ML estimates for real and hypothetical materials (not simulated directly).

Q: What does ML-r²SCAN give for amorphous Fe33B37W13Mn17 (remark: a learned potential made the glass)?
A: The formation energy is 0.01 eV/atom.

Q: What does ML-r²SCAN give for a (10-1)-oriented Mo3TaVW surface (P2_1/m)?
A: The γ_surf is 3.34 J m-2.

Task: estimate the ML-HSE result for a (210)-oriented strontium monoxide surface (Fm-3m) (from the bulk band edges).
Answer: ionization potential 4.55 eV

Task: estimate the ML-r²SCAN result for CAS2 (P2_1/c) (remark: without LO-TO splitting).
Answer: highest Γ-point phonon frequency 1125 cm⁻¹